# Surrogate-model predictions for materials that may not exist

melt-quenched amorphous TaYO<sub>x</sub> (Ta:Y = 55:45)
functional: ML-r²SCAN+rVV10
remark: a learned potential made the glass
formation energy: -3.42 eV/atom

ThTe(110)/FePt(100) junction
functional: ML-r²SCAN+rVV10
remark: this method failed a lab check
work of separation: 3.50 J/m²

P63mc ZnS(0001)A [4H polytype] on F-43m TiPtGe(110)
functional: ML-r²SCAN+rVV10
remark: this method failed a lab check
work of separation: 2.01 J/m²

Ir<sub>2</sub>TaHfLa (space group P6<sub>3</sub>/mmc)
functional: ML-r²SCAN
plasma frequency: 3.72 eV

Cu(111) on LiCl(110) (rock salt structure)
functional: ML-r²SCAN+rVV10 with HSE06 band edges
electron barrier: 3.91 eV

LaScO<sub>3</sub>/BaZr<sub>0.75</sub>Hf<sub>0.25</sub>O<sub>3</sub> heterojunction (substrate: LaGa<sub>0.75</sub>Sc<sub>0.25</sub>O<sub>3</sub>(001))
functional: an ML model of a dielectric-dependent hybrid + SOC
remark: this method failed a lab check
hole barrier from the first layer into the second: 0.42 eV

NdCsS<sub>2</sub> (space group R-3m)
functional: ML-r²SCAN and r²SCAN+rVV10
electronic permittivity: 4.67

Au<sub>3</sub>TeAl (space group P-6)
functional: ML-r²SCAN
plasma frequency: 3.68 eV

Zn<sub>2</sub>LuCa (space group Fm-3m)
functional: ML-r²SCAN
shear modulus: 35.8 GPa

rhombohedral CuAlO<sub>2</sub>(01-12)/Pd<sub>3</sub>P<sub>2</sub>S<sub>8</sub>(0001) heterostructure
functional: ML-r²SCAN+rVV10 with HSE06 band edges
valence offset (film less substrate): 1.24 eV

AlLa<sub>3</sub>SiS<sub>7</sub> (space group P1), at 300 K
functional: ML-r²SCAN+rVV10
isotopically pure lattice thermal conductivity: 1.93 W/(m K)

P6222 NbGe2(10-10) on F-43m TiCoSb(110)
functional: ML-r²SCAN+rVV10
remark: this method failed a lab check
work of separation: 2.74 J/m²

HfNi<sub>2</sub>Si<sub>2</sub>/AlAs(110) metal-semiconductor junction
functional: ML-r²SCAN with HSE06 band edges
remark: this method failed a lab check
electron barrier: 0.86 eV

RbHoSe<sub>2</sub>(0001)/MgO(100) junction, coincidence cell 2
functional: ML-r²SCAN+rVV10
remark: this method failed a lab check
work of separation: 0.14 J/m²

melt-quenched amorphous TiSrBaZrO<sub>x</sub> (Ti:Sr:Ba:Zr = 44:25:18:13)
functional: ML-r²SCAN+rVV10
remark: a learned potential made the glass
density: 4.51 g/cm³

CdCaTlBr<sub>5</sub> (space group P2<sub>1</sub>/c)
functional: ML-r²SCAN+rVV10
estimated band gap: 3.95 eV